orthorhombic Al7Si16AsO48 (Cmme, no. 67) | ML-r2SCAN+rVV10 shifted to the HSE06 gap | direct-transition absorption onset at α = 10 × 10⁴ cm⁻¹ 7.44 eV
tetragonal Tl2HgPdI6 (I4/mmm, no. 139) | ML-r2SCAN+rVV10 shifted to the HSE06 gap | direct-transition absorption onset at α = 10 × 10⁴ cm⁻¹ 1.93 eV
Fe6AsPO16 (P1) | ML-r2SCAN+U shifted to the HSE06 gap | direct-transition absorption onset at α = 10 × 10⁴ cm⁻¹ 2.97 eV
monoclinic TlMgTiCl6 (Cc, no. 9) | ML-r2SCAN+U+rVV10 shifted to the HSE06 gap | direct-transition absorption onset at α = 10 × 10⁴ cm⁻¹ 4.54 eV
orthorhombic BaSrMgSbAs (Cmc2_1, no. 36) | ML-r2SCAN+rVV10 shifted to the HSE06 gap | direct-transition absorption onset at α = 10 × 10⁴ cm⁻¹ 2.37 eV
Y7NbV8O32 (I-4) | ML-r2SCAN+U shifted to the HSE06 gap | direct-transition absorption onset at α = 10 × 10⁴ cm⁻¹ 3.15 eV
Cs2K3Rb3Mg4Ge4 (P-1) | ML-r2SCAN shifted to the HSE06 gap | direct-transition absorption onset at α = 10 × 10⁴ cm⁻¹ 1.40 eV
tetragonal Cs4TeO5 (I4, no. 79) | ML-r2SCAN shifted to the HSE06 gap | direct-transition absorption onset at α = 10 × 10⁴ cm⁻¹ 4.99 eV
La9Ti3As2BrO22 (P-42m) | ML-r2SCAN shifted to the HSE06 gap | direct-transition absorption onset at α = 10 × 10⁴ cm⁻¹ 4.52 eV
Eu4NCl5 (C2/m) | ML-r2SCAN shifted to the HSE06 gap | direct-transition absorption onset at α = 10 × 10⁴ cm⁻¹ 1.89 eV
tetragonal CaBe8N6 (I-4, no. 82) | ML-r2SCAN shifted to the HSE06 gap with spin–orbit coupling | direct-transition absorption onset at α = 10 × 10⁴ cm⁻¹ 5.24 eV
Sr(H2PO2)2 (P41212) | ML-r2SCAN+rVV10 shifted to the HSE06 gap | direct-transition absorption onset at α = 10 × 10⁴ cm⁻¹ 7.72 eV
monoclinic RbCl5 (Cm, no. 8) | ML-r2SCAN+rVV10 shifted to the HSE06 gap | direct-transition absorption onset at α = 10 × 10⁴ cm⁻¹ 4.01 eV
tetragonal Ti2PbSO9 (I4_1/acd, no. 142) | ML-r2SCAN shifted to the HSE06 gap | direct-transition absorption onset at α = 10 × 10⁴ cm⁻¹ 4.02 eV
Ca2CoO4 (P21/c) | ML-r2SCAN+U shifted to the HSE06 gap | direct-transition absorption onset at α = 10 × 10⁴ cm⁻¹ 3.22 eV
triclinic C16H13ClN2O2 (P-1, no. 2) | ML-r2SCAN+rVV10 shifted to the HSE06 gap | direct-transition absorption onset at α = 10 × 10⁴ cm⁻¹ 3.72 eV